| formula | symmetry | method | predicted band-gap energy [eV] |
|---|---|---|---|
| orthorhombic barium palladium phosphide (BaPdP2) | Amm2 | ML-r2SCAN+rVV10 | 0.00 |
| monoclinic Al4In8SbAs11 | Cm | ML-r2SCAN+rVV10 | 0.69 |